Estimates, from a fitted model

ML-estimated m_e* [m_e]
Al0.01Ga0.99As: 0.058
BaCoH2SeS2: 5.4
CdY2Ga2Te4S3: 0.466
Na3Y2Cd3Sb5: 0.361
ZnAsS3: 0.55
TlPd2S3: 0.79
AlZnInO4 (space group R-3m): 0.300
MgAs2: 0.283
S0.5Se0.5Tl: 0.312
Cd1.15Al1.7Pt0.09Sn0.06O4: 0.403
Sm2CuGeO6 (space group P2_1/m, #11): 6.5
InFeCo2O5: 2.34
CuSb5S8: 0.50
AgCl0.25I0.75: 0.258
Ga5AgS8: 0.262
Hg3N2: 0.181
NiHgSe2: 0.437
NbTl3S4: 1.46
ZnTb2Se4: 0.326
In5NiS8: 0.396
RbHS: 0.466
Ga5CuS8: 0.271
Li2.4Ag0.6Sb: 0.308
PbBr0.44Cl1.56: 0.75